Machine-learning estimates, not calculations

compound, method, remark, work of separation [J/m^2]
Gd2BiO2(001) on top of AlB2(10-12), ML-estimated r2SCAN+rVV10, -, 2.77
Ni3Sn4(100) on top of GaP(110), ML-estimated r2SCAN+rVV10, this method failed a lab check: work of separation, 2.06
HoS(100) on top of VIr3(111), ML-estimated r2SCAN+rVV10, -, 2.52
LaCd(110) on top of Ti3Al(0001), ML-estimated r2SCAN+rVV10, -, 2.52
Ba2BiSbO6(11-20) on top of rhombohedral CuAlO2(01-12), ML-estimated r2SCAN+rVV10, -, 0.95
TaAs2(10-1) on top of Mg(0001), ML-estimated r2SCAN+rVV10, -, 1.42
I4/mmm Mn2Au(103) on Im-3m W(100), ML-estimated r2SCAN+rVV10, -, 3.97
Fd-3m LaPt2(100) on Pnma GdScO3(001), ML-estimated r2SCAN+rVV10, this method failed a lab check: work of separation, 1.89
Pm-3m TiRe(100) on P6/mmm ThNi2(10-10), ML-estimated r2SCAN+rVV10, -, 5.49
Zr(0001) on Sc-ended ScB2(11−21) (aluminium diboride structure), ML-estimated r2SCAN+rVV10, "this method has passed no lab check, and failed one on pairs that react", 2.77
P21/m Pt6Si5(001) on I41/amd YPO4(100), ML-estimated r2SCAN+rVV10, this method failed a lab check: work of separation, 0.99
α-MoB-type MoB(112)/Na(110) interface, ML-estimated r2SCAN+rVV10, "this method has passed no lab check, and failed one on pairs that react", 1.47
Sr(001) on NiGe(111) (MnP structure), ML-estimated r2SCAN+rVV10, "this method has passed no lab check, and failed one on pairs that react", 1.8
Rh(100) on top of YB12(100), ML-estimated r2SCAN+rVV10, -, 5.85
P-62m CaAgAs(10-10) on P-3m1 SrMg2Sb2(10-11), ML-estimated r2SCAN+rVV10, -, 1
Hf2Ge(211) on top of HfSiO4(101), ML-estimated r2SCAN+rVV10, this method failed a lab check: work of separation, 1.74
Y3Ge4(001) on top of Hf(0001), ML-estimated r2SCAN+rVV10, -, 2.99
Pnma IrGe(101) on I4/mmm Sr4P2O(110), ML-estimated r2SCAN+rVV10, this method failed a lab check: work of separation, 1.23
Tc(10-11) on top of YPt3(111), ML-estimated r2SCAN+rVV10, -, 4.42
cubic CdS(110) on top of Cu2ZnGeTe4(100), ML-estimated r2SCAN+rVV10, -, 0.48
LiTl(110) on top of Ag2SO4(011), ML-estimated r2SCAN+rVV10, this method failed a lab check: work of separation, 1.75
Ca2Si(100) on top of CaSe(100), ML-estimated r2SCAN+rVV10, -, 0.71
Pm-3m AuZn(100) on Cmcm BaPdS2(110), ML-estimated r2SCAN+rVV10, this method failed a lab check: work of separation, 1
SrF2(110) on top of AgBr(110), ML-estimated r2SCAN+rVV10, -, 0.53